## Mg2Zn3SeTe4 (010) [Cm]
ML-r²SCAN+rVV10 results
E_vac − E_VBM: 5.78 eV

## crystalline MoNbC2/a-SiO2 stack
ML-r²SCAN results
remark: a learned potential made the glass; this method failed a lab check
metal gate effective work function: 4.16 eV

## P2_1/c HfO2(10-1) covered by I4/mcm BaTe2(100)
ML-r²SCAN+rVV10 with HSE06 band edges results
valence band offset of BaTe2 with respect to HfO2: 3.47 eV

## Cu2MgSnSe4 [I4/m], 300 K
ML-r²SCAN results
kL (no isotope scattering): 2.99 W m⁻¹ K⁻¹